Estimated by a model fitted to DFT

| Crystal | Method | Remark | Result |
|---|---|---|---|
| Pt3Sn(111)–OsO2(101) interface | ML-predicted r2SCAN+rVV10 | this method has passed no lab check, and failed one on pairs that react | work of interfacial separation per unit area 1.9 J/m^2 |
| trigonal CaO2H2(0001) with an orthorhombic Ag3Sn(001) overlayer | ML-predicted r2SCAN+rVV10 | this method failed a lab check: work of separation | interface separation energy 0.4 J/m^2 |
| tetragonal Ta5Ge3(101) with a hexagonal ZrTe(10-11) overlayer | ML-predicted r2SCAN+rVV10 | - | interface separation energy 3.3 J/m^2 |
| tetragonal AgAlS2(101) with an orthorhombic FeP2(010) overlayer | ML-predicted r2SCAN+rVV10 | - | interface separation energy 1 J/m^2 |
| Ir(111)–Ta-ended Ta2N(0001) interface | ML-predicted r2SCAN+rVV10 | this method has passed no lab check, and failed one on pairs that react | work of interfacial separation per unit area 6.8 J/m^2 |
| cubic YB6(111) with a cubic LaPd3(100) overlayer | ML-predicted r2SCAN+rVV10 | - | interface separation energy 2.6 J/m^2 |
| tetragonal Sn(100) with an orthorhombic Mo2C(010) overlayer | ML-predicted r2SCAN+rVV10 | - | interface separation energy 2.7 J/m^2 |
| cubic SrF2(111) with a monoclinic TaAs2(20-1) overlayer | ML-predicted r2SCAN+rVV10 | this method failed a lab check: work of separation | interface separation energy 0.4 J/m^2 |
| orthorhombic RuAl2(111) with an orthorhombic GaO2H(100) overlayer | ML-predicted r2SCAN+rVV10 | - | interface separation energy 1.3 J/m^2 |
| cubic LaS(100) with a cubic Pd(100) overlayer | ML-predicted r2SCAN+rVV10 | - | interface separation energy 3 J/m^2 |
| cubic CaO(100) with a tetragonal NbPd3(101) overlayer | ML-predicted r2SCAN+rVV10 | this method failed a lab check: work of separation | interface separation energy 1.7 J/m^2 |
| cubic Rb2O(111) with a rhombohedral SmSI(0001) overlayer | ML-predicted r2SCAN+rVV10 | - | interface separation energy 0.4 J/m^2 |
| Pm-3m TbMg(100) on Pnma Cr3C2(001) | ML-predicted r2SCAN+rVV10 | - | interface separation energy 3.7 J/m^2 |
| cubic SrCl2(110) with a hexagonal MnBi(10-10) overlayer | ML-predicted r2SCAN+rVV10 | this method failed a lab check: work of separation | interface separation energy 0.4 J/m^2 |
| cubic Li2Se(111) with a monoclinic Pt6Si5(001) overlayer | ML-predicted r2SCAN+rVV10 | this method failed a lab check: work of separation | interface separation energy 0.8 J/m^2 |
| tetragonal BaSrTi2O6(110) [perovskite (100)] with a cubic GaP(100) overlayer | ML-predicted r2SCAN+rVV10 | - | interface separation energy 1.4 J/m^2 |
| Sr(111)–O-ended PtCoO2(0001) interface | ML-predicted r2SCAN+rVV10 | this method has passed no lab check, and failed one on pairs that react | work of interfacial separation per unit area 4.6 J/m^2 |
| rhombohedral GeSb2Te4(0001) with a hexagonal Re(10-11) overlayer | ML-predicted r2SCAN+rVV10 | this method failed a lab check: work of separation | interface separation energy 1.8 J/m^2 |
| cubic LiF(100) with a trigonal Sc2C(0001) overlayer | ML-predicted r2SCAN+rVV10 | this method failed a lab check: work of separation | interface separation energy 0.6 J/m^2 |
| tetragonal BiOF(001) with an orthorhombic GeAsSe(001) overlayer | ML-predicted r2SCAN+rVV10 | - | interface separation energy 0.3 J/m^2 |
| cubic Sc2O3(110) with an orthorhombic V2C(110) overlayer | ML-predicted r2SCAN+rVV10 | this method failed a lab check: work of separation | interface separation energy 2.9 J/m^2 |
| TiSi2(010) [Cmcm] with a cubic V3Sb(100) overlayer | ML-predicted r2SCAN+rVV10 | - | interface separation energy 4.2 J/m^2 |
| tetragonal BPO4(100) with a trigonal ZrS2(0001) overlayer | ML-predicted r2SCAN+rVV10 | - | interface separation energy 0.2 J/m^2 |
| P-3m1 Ta2C(10-10) on P2/c ScTaO4(110) | ML-predicted r2SCAN+rVV10 | this method failed a lab check: work of separation | interface separation energy 3 J/m^2 |
| I4/mcm Hf2Ge(101) on I41/amd Mo2N(001) | ML-predicted r2SCAN+rVV10 | - | interface separation energy 3.4 J/m^2 |
| tetragonal IrO2(110) with a hexagonal Ta2AlC(0001) overlayer | ML-predicted r2SCAN+rVV10 | - | interface separation energy 5.1 J/m^2 |
| F-43m BP(100) on P-6m2 GaSe(0001) | ML-predicted r2SCAN+rVV10 | - | interface separation energy 0.3 J/m^2 |
| rhombohedral Ca2PI(0001) with a rhombohedral BiI3(0001) overlayer | ML-predicted r2SCAN+rVV10 | - | interface separation energy 0.1 J/m^2 |
| monoclinic V2O5(001) with a tetragonal CdZnTe2(112) [zincblende (110)] overlayer | ML-predicted r2SCAN+rVV10 | - | interface separation energy 0.5 J/m^2 |
| Pd(111)–Sc-ended ScB2(11−21) interface | ML-predicted r2SCAN+rVV10 | this method has passed no lab check, and failed one on pairs that react | work of interfacial separation per unit area 3.5 J/m^2 |
| cubic PbTe(111) with a rhombohedral MoB2(10-14) overlayer | ML-predicted r2SCAN+rVV10 | this method failed a lab check: work of separation | interface separation energy 1.2 J/m^2 |
| monoclinic LaTaO4(100) with a cubic TiIr3(110) overlayer | ML-predicted r2SCAN+rVV10 | this method failed a lab check: work of separation | interface separation energy 2 J/m^2 |